Machine-learning estimates, not calculations

| Formula | Functional | Remark | Interface separation energy [J/m²] |
|---|---|---|---|
| orthorhombic Pd2B(010)/zircon-type TaBO4(110) junction | surrogate r²SCAN+rVV10 | this method failed a lab check: work of separation | 0.92 |
| 3C-Ag(110)/cubic CoGa(110) junction | surrogate r²SCAN+rVV10 | - | 2.54 |
| P63/mmc V2GaC(0001) on R-3m RbTmO2(0001) | surrogate r²SCAN+rVV10 | this method failed a lab check: work of separation | 0.44 |
| cubic Fe(100)/cubic TbNiSb(100) junction | surrogate r²SCAN+rVV10 | this method failed a lab check: work of separation | 2.79 |
| orthorhombic PtGe2(110)/cubic Fe4N(111) junction | surrogate r²SCAN+rVV10 | - | 2.93 |
| cubic CoGa(111)/rhombohedral KPrTe2(0001) junction | surrogate r²SCAN+rVV10 | this method failed a lab check: work of separation | 0.58 |
| pyrite-type PdAs2(111)/hexagonal LaCu2(0001) junction | surrogate r²SCAN+rVV10 | - | 3.12 |
| cubic YIr2(111)/cubic Yb(111) junction | surrogate r²SCAN+rVV10 | - | 2.83 |
| hexagonal Ti(10-10)/TiO2(101) (I4_1/amd) junction | surrogate r²SCAN+rVV10 | this method failed a lab check: work of separation | 3.37 |
| tetragonal TaO2(101)/α-Co2Si(001) junction | surrogate r²SCAN+rVV10 | - | 2.88 |
| rhombohedral SrCN2(01-12)/ReO3-type ScF3(100) junction | surrogate r²SCAN+rVV10 | - | 0.91 |
| hexagonal VB2(10-12)/face-centered cubic Au(100) junction | surrogate r²SCAN+rVV10 | - | 3.32 |
| P4/nmm BaZrN2(001) on Pmmm KAuO2(010) | surrogate r²SCAN+rVV10 | - | 0.41 |
| scheelite-type SrZnF4(101)/tetragonal ZnCN2(110) junction | surrogate r²SCAN+rVV10 | - | 0.98 |
| hexagonal YSi2(11-20)/face-centered cubic Pt(100) junction | surrogate r²SCAN+rVV10 | - | 4.33 |
| Nowotny–Juza LiZnP(110)/rhombohedral AlF3(10-14) junction | surrogate r²SCAN+rVV10 | - | 0.9 |
| Fm-3m Ag(110) on Pnma Ir2Si(100) | surrogate r²SCAN+rVV10 | - | 2.8 |
| Pm-3m ScAl3(100) on P63/mmc AgCoO2(0001) | surrogate r²SCAN+rVV10 | this method failed a lab check: work of separation | 2.61 |
| Im-3m V(110) on Fm-3m Ar(110) | surrogate r²SCAN+rVV10 | this method failed a lab check: work of separation | 0.16 |
| tetragonal Pt2Si(100)/TiO2(100) (P4_2/mnm) junction | surrogate r²SCAN+rVV10 | this method failed a lab check: work of separation | 0.73 |
| P63/mmc Re(0001) on P213 RuSi(100) | surrogate r²SCAN+rVV10 | this method failed a lab check: work of separation | 4.66 |
| tetragonal CdSnP2(110)/PuBr3-type DyCl3(010) junction | surrogate r²SCAN+rVV10 | - | 0.23 |
| tetragonal Mo2N(101)/chalcopyrite-type ZnSnSb2(100) junction | surrogate r²SCAN+rVV10 | this method failed a lab check: work of separation | 2.65 |
| orthorhombic Na2S5(110)/rhombohedral BiFeO3(11-20) junction | surrogate r²SCAN+rVV10 | - | 0.66 |